ML-RPBE gives TiV2Fe4Ru (0001) [R-3m] a RPBE-calculated chlorine adsorption energy ΔE_Cl* of -1.9 eV.

ML-RPBE predicts that the (0001) surface of ZnRh3Te6 [P-31m] has an energy of adsorption of CH3 (GGA-RPBE) of 0.8 eV.

ML-RPBE gives the (102) surface of CdCa2GeI2 [F222] a RPBE-calculated hydrogen adsorption energy ΔE_H* of 0.1 eV.

ML-r2SCAN meta-GGA predicts that Fe8GeSi7 (1-11) [P-1] has an energy of adsorption of CH3 (r²SCAN meta-GGA) of 0.3 eV.

ML-RPBE predicts that the (100) surface of Sr2GaSi [Amm2] has an energy of adsorption of OH (GGA-RPBE) of -1.9 eV.

an ML model of the study of adsorption in HSE06 (starting from r²SCAN's structures) predicts that Mg2Pd9Au (102) [P4/mmm] has a DFT-HSE06 adsorption energy of atomic sulfur of -1.7 eV.

ML-RPBE gives ZnAl2 (11-22) [P-6m2] a RPBE-calculated hydrogen adsorption energy ΔE_H* of 0.2 eV.

ML-r2SCAN meta-GGA predicts that the (10-11) surface of Cu2AuSn4 [R-3m] has an energy of adsorption of CO (r²SCAN meta-GGA) of -0.5 eV.